formula  symmetry  theory  reflectance below the gap
IrSbSe₄  C2/m, monoclinic  ML-r²SCAN and r²SCAN+rVV10  0.322
Sc₂SiO₅ (scandium oxyorthosilicate)  Pnma, orthorhombic  ML-r²SCAN  0.105
Ge₃TeAs₄S₉  R3m, rhombohedral  ML-HSE06  0.286
Sr₂FeHfS₅  Cmc2₁, orthorhombic  ML-r²SCAN and PBEsol+U  0.224
Ca₃Dy₂Si₄O₁₄  C2, monoclinic  ML-r²SCAN  0.073
CsNO3  R3m  ML-r²SCAN  0.0408
Ac₃BeCrS₇  P6₃, hexagonal  ML-r²SCAN and HSE06  0.180
CuVO₃F  P1̄, triclinic  ML-HSE06  0.138
InTe₃  P1, triclinic  ML-HSE06  0.304
BeZrO₃  R3c, rhombohedral  ML-HSE06  0.108
MnZrSe3  Pnma  ML-HSE06  0.263
K2O  Fm-3m  ML-r²SCAN and r²SCAN+rVV10  0.068
AgCd₂ZnF₈  P1̄, triclinic  ML-HSE06  0.0557
ZrSe(PO4)2  C2/c  ML-HSE06  0.073
Ag2In2SiS6  Cc  ML-r²SCAN  0.175
C₁₈H₁₂Br₆O₄Zn  C2, monoclinic  ML-r²SCAN and r²SCAN+rVV10  0.073